Machine-learning estimates, not calculations

α-Al2O3, first-neighbour pair formed by Ca occupying one Al site and substitutional Zn on the Al site by ML-predicted HSE06 → binding energy, neutral complex from neutral partners 0.58 eV
monoclinic ZrO2 (P21/c), Be on Zr's site next to Cl on O's site by ML-predicted HSE06 → binding energy (Fermi level at the host's own trapped hole's level) 1.64 eV
wurtzite GaN (P63mc), Y at a Ga site beside P replacing a N atom by estimated HSE06 → binding energy associated with P_N(+1) + Y_Ga(0) → P_N–Y_Ga(+1) -0.18 eV
4H-SiC, S-on-C substitution with a single Cl atom replacing C as its nearest neighbour by ML-estimated HSE06 → binding energy (positive if they attract) (Cl_C(-1) + S_C(0) → Cl_C–S_C(-1)) 0.51 eV